Calculated results with some random noise added

approximate DFT-HSE06 run on monoclinic hafnium dioxide, yttrium substituting for hafnium complexed with copper at an interstitial site finished: E_CBM - E(+/0) = 2.5 eV